Values estimated by a neural network for real and hypothetical materials

Crystal & Symmetry & System & Method & Result \\
\hline
HfO2(111) (Fm-3m) on top of Na2Te(110) (Fm-3m) & - & - & ML-r2SCAN+rVV10 & interface dipole potential 0.63 eV \\
Au4 Ge1 P10 & R3m, rhombohedral & - & ML-DFT-r2SCAN & −Re(ε)/Im(ε) at a wavelength of 633 nm 0.04 \\
Gd2Nb2Fe3O12 & P21 & - & ML-r2SCAN+U & estimated derivative of the smallest direct gap with respect to ln V 1.93 eV \\
DyNiBi & Pnma & - & ML-DFT-r2SCAN & volume-normalized absorption cross section of a small nanosphere in water (700–1350 nm) 5.33 μm²/μm³ \\
In1 Mg1 Zn4 & F-43m, cubic & - & ML-DFT-r2SCAN & volumetric mass density 6.46 g/cm^3 \\
O6 Pd1 Sr1 Te1 Ti1 & Pmc2_1, orthorhombic & - & ML-DFT-HSE06 & estimated direct band gap with SOC 2.33 eV \\
(20-23)-oriented Ba1 O5 Ru1 Sn1 surface & P-6m2, hexagonal & - & ML-DFT-r2SCAN & position of filled surface states above the valence band edge 0.231 eV \\
Ba1 Cd2 N1 Sn1 & P4/mmm, tetragonal & - & ML-r2SCAN+rVV10 & energy width ΔE of the hyperbolic window 0.088 eV \\
Ga5 Ru6 V1 & Immm, orthorhombic & - & ML-DFT-r2SCAN & lightness (L*) 76.7 \\
Ga1 La2 O2 Te4 V1 & C2/m, monoclinic & - & ML-r2SCAN+U & elastic tensor component C66 31.6 GPa \\
Co1 Ir2 Y4 & R-3m, rhombohedral & - & ML-DFT-r2SCAN & imaginary dielectric function ε2 (interband only) at 0.5 eV 43.2 \\
Cu1 Ga1 Mn1 & Imma, orthorhombic & - & ML-DFT-r2SCAN & Young's modulus 167 GPa \\
Mn1 S1 Se1 & F-43m, cubic & - & ML-DFT-r2SCAN & splitting between the top valence band and the next same-spin band 0.005 eV \\
In3 Rh2 Ti2 Zn1 & Amm2, orthorhombic & - & ML-DFT-r2SCAN & reflectance at 450 nm 51.6 % \\
Cu5 Pt3 Sc18 Zn10 & Pm, monoclinic & - & ML-DFT-r2SCAN & reflectivity at the dip wavelength 40.4 % \\
C11H11ClN2O & P2_1, monoclinic & at 300 K & ML-DFT-r2SCAN & thermal-conductivity-weighted median phonon lifetime 4.8 ps \\